Output of a DFT surrogate for possibly hypothetical materials

1. amorphous Ge29Si11Se49S11: ML-DFT-HSE06 (remark: a learned potential made the glass) estimated gap without tail states 2.3 eV
2. non-crystalline La₂₁Si₁₄.₇Al₄O₄₇.₇N₁₂.₇: ML-DFT-HSE06 (remark: a learned potential made the glass) estimated energy gap including band tails 4.3 eV